{"formula": "monoclinic UBa₂Na₂S₅", "sg": "C2/m, #12", "xc": "ML-DFT-r2SCAN", "remark": "without LO-TO splitting", "highest Γ-point phonon frequency [cm⁻¹]": 300}
{"formula": "hexagonal CuSr₂LiP₂", "sg": "P6̄m2, #187", "xc": "ML-r2SCANh", "remark": "without LO-TO splitting", "highest Γ-point phonon frequency [cm⁻¹]": 379}
{"formula": "triclinic In₂Sc₂SiGeO₁₀", "sg": "P1̄, #2", "xc": "ML-PBE0", "remark": "without LO-TO splitting", "highest Γ-point phonon frequency [cm⁻¹]": 963}
{"formula": "monoclinic MnKGeF₅", "sg": "C2/c, #15", "xc": "ML-r2SCAN+U", "remark": "without LO-TO splitting", "highest Γ-point phonon frequency [cm⁻¹]": 511}